Surrogate-model predictions

CaF2 [Fm-3m], C substituting for Ca paired with an extra, interstitial Li atom / estimated HSE06 (remark: shallow levels aren't counted) / +3/+1 level, VBM-referenced: 4.63 eV